* In0.9375Ga0.0625As0.9375Sb0.0625/In0.125Ga0.875As0.5625Sb0.4375 heterostructure, coherently strained to (110)-oriented GaSb: ML-HSE06 + SOC (remark: this method failed a lab check) VBO (first layer relative to the second layer) -0.34 eV
* Al0.3125In0.6875As/Al0.4375Ga0.5625P0.5625Sb0.4375 heterostructure, coherently strained to (001)-oriented InP: ML-HSE06 + SOC (remark: this method failed a lab check) VBO (first layer relative to the second layer) -0.22 eV
* AlSb0.125As0.875/Zn0.5Hg0.5S heterostructure, coherently strained to (001)-oriented GaAs: ML-HSE06 + SOC (remark: this method failed a lab check) VBO (first layer relative to the second layer) 0.86 eV
* AlAs/Zn0.0625Cd0.5Mg0.4375S0.625Se0.375 heterostructure, coherently strained to (001)-oriented InP: ML-HSE06 + SOC (remark: this method failed a lab check) VBO (first layer relative to the second layer) 1.24 eV